Surrogate-model predictions

Ru₂Si(100) deposited on NaNO₃(112̄0)
functional: estimated r²SCAN+rVV10
remark: this method failed a lab check: work of separation
W_sep: 1.12 J m-2

Al-ended Ta₂AlC(0001) with a RuAl(110) overlayer
functional: estimated r²SCAN+rVV10
remark: this method has passed no lab check, and failed one on pairs that react
W_sep: 4.19 J m-2

CoSi₂(110) with a Ce(001) overlayer
functional: estimated r²SCAN+rVV10
remark: this method has passed no lab check, and failed one on pairs that react
W_sep: 3.78 J m-2

RbLuSe₂(0001) deposited on Cu₂S(102)
functional: estimated r²SCAN+rVV10
W_sep: 0.5 J m-2

I41/amd Sn(110) on P4/mbm Ta3B2(110)
functional: estimated r²SCAN+rVV10
W_sep: 3.14 J m-2

body-centered cubic W(110) deposited on RbHoS₂(112̄0)
functional: estimated r²SCAN+rVV10
remark: this method failed a lab check: work of separation
W_sep: 1.52 J m-2

ScVO₄(101) deposited on ZrSe₂(0001)
functional: estimated r²SCAN+rVV10
W_sep: 0.36 J m-2

Cr(111) deposited on ErMg(111)
functional: estimated r²SCAN+rVV10
W_sep: 2.91 J m-2